Approximate values from a learned model for known or invented materials (not first-principles results).

With ML-r²SCAN, we obtain for Yb6FeNi5 [P-31m] an imaginary part of the dielectric constant due to interband transitions at 2 eV of 16.7.
Calculations on Hf8PtCu3 [P-6m2] with ML-r²SCAN yield an imaginary part of the dielectric constant due to interband transitions at 2 eV of 20.8.
With ML-r²SCAN, we obtain for Zr3MnRu4 [P4/mmm] an imaginary part of the dielectric constant due to interband transitions at 2 eV of 23.0.
With ML-r²SCAN, we obtain for MnRu3Al2 [Cmmm] an imaginary part of the dielectric constant due to interband transitions at 2 eV of 16.9.
Calculations on Mg3Ir2Al9 [I4/m] with ML-r²SCAN yield an imaginary part of the dielectric constant due to interband transitions at 2 eV of 27.2.
Calculations on SrIrO3 [P63mc] with ML-r²SCAN yield an imaginary part of the dielectric constant due to interband transitions at 2 eV of 0.225.
Calculations on MgIr2Ga [Fm-3m] with ML-r²SCAN yield an imaginary part of the dielectric constant due to interband transitions at 2 eV of 11.5.
With ML-r²SCAN, we obtain for Ge5SbPt8 [I41/amd] an imaginary part of the dielectric constant due to interband transitions at 2 eV of 23.4.
Calculations on Ca7Si3Sb2 [Cmmm] with ML-r²SCAN yield an imaginary part of the dielectric constant due to interband transitions at 2 eV of 10.0.
With ML-r²SCAN, we obtain for Sr3Pd4Sn2P2 [P-3m1] an imaginary part of the dielectric constant due to interband transitions at 2 eV of 12.3.
With ML-r²SCAN, we obtain for ErNi4Cd [F-43m] an imaginary part of the dielectric constant due to interband transitions at 2 eV of 17.1.
With ML-r²SCAN, we obtain for CaU2Au [Cmcm] an imaginary part of the dielectric constant due to interband transitions at 2 eV of 23.1.
Calculations on Yb2HoHfMg [P222] with ML-r²SCAN yield an imaginary part of the dielectric constant due to interband transitions at 2 eV of 17.5.
Calculations on Ca2Zr3Co17Ge6B8 [P4/m] with ML-r²SCAN yield an imaginary part of the dielectric constant due to interband transitions at 2 eV of 20.4.
With ML-r²SCAN, we obtain for La2ZrPt7P3 [I-4m2] an imaginary part of the dielectric constant due to interband transitions at 2 eV of 19.4.
With ML-r2SCAN+rVV10, we obtain for Y4TlS2 [Cmcm] an imaginary part of the dielectric constant due to interband transitions at 2 eV of 12.1.
With ML-r²SCAN, we obtain for TiCoB [Pnma] an imaginary part of the dielectric constant due to interband transitions at 2 eV of 27.6.
Calculations on MnNi2Ge3 [Pnma] with ML-r²SCAN yield an imaginary part of the dielectric constant due to interband transitions at 2 eV of 22.1.
With ML-r²SCAN, we obtain for La6Np2Ag5Pt7 [Imm2] an imaginary part of the dielectric constant due to interband transitions at 2 eV of 14.6.
With ML-r²SCAN, we obtain for TaRh2Ga [I4/mmm] an imaginary part of the dielectric constant due to interband transitions at 2 eV of 22.2.
With ML-r²SCAN, we obtain for LaNi2Ir3 [P6/mmm] an imaginary part of the dielectric constant due to interband transitions at 2 eV of 28.1.
Calculations on V5Cr5In2Si4 [I-4] with ML-r²SCAN yield an imaginary part of the dielectric constant due to interband transitions at 2 eV of 23.7.
With ML-r²SCAN, we obtain for VRu2Pd [P4/mmm] an imaginary part of the dielectric constant due to interband transitions at 2 eV of 52.0.
With ML-r²SCAN, we obtain for Mg4Ag3Ge [R-3m] an imaginary part of the dielectric constant due to interband transitions at 2 eV of 19.6.
Calculations on Bi2CuIrO6 [P-1] with ML-r2SCAN+U yield an imaginary part of the dielectric constant due to interband transitions at 2 eV of 2.57.
With ML-r²SCAN, we obtain for YTiGe3 [P2/m] an imaginary part of the dielectric constant due to interband transitions at 2 eV of 21.9.
With ML-r²SCAN, we obtain for Sc2Cu3 [Fdd2] an imaginary part of the dielectric constant due to interband transitions at 2 eV of 11.8.
Calculations on LiTlFe2Cu2 [R-3m] with ML-r²SCAN yield an imaginary part of the dielectric constant due to interband transitions at 2 eV of 18.8.
Calculations on ZnPdNi2 [P4/mmm] with ML-r²SCAN yield an imaginary part of the dielectric constant due to interband transitions at 2 eV of 18.0.
With ML-r²SCAN, we obtain for La2Ti3AuSn4 [P-4m2] an imaginary part of the dielectric constant due to interband transitions at 2 eV of 18.7.
Calculations on Ca2Ru2Sn2C [C2/m] with ML-r²SCAN yield an imaginary part of the dielectric constant due to interband transitions at 2 eV of 14.2.
With ML-r2SCAN+rVV10, we obtain for Ra9Li8Sb12Pd4 [Ima2] an imaginary part of the dielectric constant due to interband transitions at 2 eV of 7.9.